- Mg5O6Zn (space group P2_1/m, No. 11): ML-r²SCAN (remark: without LO-TO splitting) maximum zone-center phonon frequency (no LO-TO splitting) 608 1/cm
- Be4PoTe3 (space group P-43m, No. 215): ML-r²SCAN+rVV10 (remark: without LO-TO splitting) maximum zone-center phonon frequency (no LO-TO splitting) 515 1/cm
- Cr3P4Pd (space group Pm, No. 6): ML-r²SCAN (remark: without LO-TO splitting) maximum zone-center phonon frequency (no LO-TO splitting) 411 1/cm
- BiOF (bismuthyl fluoride) (space group R-3m, No. 166): ML-r²SCAN (remark: without LO-TO splitting) maximum zone-center phonon frequency (no LO-TO splitting) 475 1/cm
- AlAs2Cs2Na (space group Ibam, No. 72): ML-r²SCAN+rVV10 (remark: without LO-TO splitting) maximum zone-center phonon frequency (no LO-TO splitting) 309 1/cm
- F14Sr4Zn3 (space group P-62m, No. 189): ML-r²SCAN (remark: without LO-TO splitting) maximum zone-center phonon frequency (no LO-TO splitting) 479 1/cm
- GaAsO4 (gallium(III) arsenate) (space group I4_1/amd, No. 141): ML-r²SCAN (remark: without LO-TO splitting) maximum zone-center phonon frequency (no LO-TO splitting) 944 1/cm
- Ca3OS2 (space group P-3m1, No. 164): ML-r²SCAN+rVV10 (remark: without LO-TO splitting) maximum zone-center phonon frequency (no LO-TO splitting) 408 1/cm
- GeSe (germanium(II) selenide) (space group P-3m1, No. 164): ML-r²SCAN (remark: without LO-TO splitting) maximum zone-center phonon frequency (no LO-TO splitting) 232 1/cm
- Cs2InGaO4 (space group I-4): ML-r²SCAN (remark: without LO-TO splitting) maximum zone-center phonon frequency (no LO-TO splitting) 703 1/cm
- BaAlF5 (barium aluminum pentafluoride) (space group C2/c, No. 15): ML-r²SCAN (remark: without LO-TO splitting) maximum zone-center phonon frequency (no LO-TO splitting) 667 1/cm
- KNiPO4 (potassium nickel phosphate) (space group Pna2_1, No. 33): ML-r²SCAN+U (remark: without LO-TO splitting) maximum zone-center phonon frequency (no LO-TO splitting) 1163 1/cm
- LiN3S2 (space group Cmc2_1, No. 36): ML-r²SCAN (remark: without LO-TO splitting) maximum zone-center phonon frequency (no LO-TO splitting) 1308 1/cm
- La4O4SeS2 (space group Amm2): ML-r²SCAN (remark: without LO-TO splitting) maximum zone-center phonon frequency (no LO-TO splitting) 498 1/cm
- BaCrO6Ru (space group P312, No. 149): ML-r²SCAN+U (remark: without LO-TO splitting) maximum zone-center phonon frequency (no LO-TO splitting) 705 1/cm
- Bi3BrO4 (space group Cmcm, No. 63): ML-r²SCAN (remark: without LO-TO splitting) maximum zone-center phonon frequency (no LO-TO splitting) 622 1/cm
- ClF6V (space group P2_1, No. 4): ML-r²SCAN+rVV10 (remark: without LO-TO splitting) maximum zone-center phonon frequency (no LO-TO splitting) 805 1/cm
- TlLaTe2 (space group Fm-3m): ML-r²SCAN+rVV10 (remark: without LO-TO splitting) maximum zone-center phonon frequency (no LO-TO splitting) 119 1/cm
- SrInFeF6 (space group P312): ML-r²SCAN (remark: without LO-TO splitting) maximum zone-center phonon frequency (no LO-TO splitting) 457 1/cm
- C16H15N3O6 (space group P1, No. 1): ML-r²SCAN (remark: without LO-TO splitting) maximum zone-center phonon frequency (no LO-TO splitting) 3283 1/cm
- TlBaAsS4 (space group P21/m): ML-r²SCAN+rVV10 (remark: without LO-TO splitting) maximum zone-center phonon frequency (no LO-TO splitting) 426 1/cm
- As3Ba (space group Cm, No. 8): ML-r²SCAN+rVV10 (remark: without LO-TO splitting) maximum zone-center phonon frequency (no LO-TO splitting) 260 1/cm
- F4Ge14H8N4O4Pd (space group P-1, No. 2): ML-r²SCAN+rVV10 (remark: without LO-TO splitting) maximum zone-center phonon frequency (no LO-TO splitting) 2828 1/cm
- BiCrO4F (space group C2/m): ML-r²SCAN (remark: without LO-TO splitting) maximum zone-center phonon frequency (no LO-TO splitting) 975 1/cm